Estimated by a model fitted to DFT

Fm-3m KCl(100) on F-43m CdTe(100) was studied in ML-estimated r2SCAN+rVV10, where its ideal work of separation (W_sep) equals 0.32 J/m².

Within ML-estimated r2SCAN+rVV10, Zr(0001) deposited on TaC(001) (rock salt type) (remark: this method has passed no lab check, and failed one on pairs that react) is found to have a separation work of 3.45 J/m².

NbRh3(100) [Pm-3m] with a LaS(100) [Fm-3m] overlayer was studied in ML-estimated r2SCAN+rVV10, where its ideal work of separation (W_sep) equals 2.7 J/m².

PdCoO2(01-15) [R-3m] with a ScSe(100) [Fm-3m] overlayer was studied in ML-estimated r2SCAN+rVV10, where its ideal work of separation (W_sep) equals 2.98 J/m².

Within ML-estimated r2SCAN+rVV10, TiRu(111) [Pm-3m] with a Hf2S(0001) [P63/mmc] overlayer is found to have an ideal work of separation (W_sep) of 4.77 J/m².

Within ML-estimated r2SCAN+rVV10, Fm-3m CdF2(110) on Fdd2 Sr3P4(100) is found to have an ideal work of separation (W_sep) of 1.44 J/m².

TiN(001) deposited on KMgF3(110) (cubic perovskite type) was studied in ML-estimated r2SCAN+rVV10 (remark: this method failed a lab check: a work of adhesion's change between two substrates), where its separation work equals 0.69 J/m².

Zr2Si(101) [I4/mcm] with a Ru(10-10) [P63/mmc] overlayer was studied in ML-estimated r2SCAN+rVV10, where its ideal work of separation (W_sep) equals 5.16 J/m².